Values estimated by a neural network for possibly hypothetical materials (not first-principles results).

Calculations on CaNb2CdIn2O10 (P-1, no. 2) with ML-r2SCAN meta-GGA yield an electronic permittivity of 4.6. With ML-r2SCANh, we obtain for K2Zr3OF12 (R-3m, no. 166) an electronic permittivity of 2.4.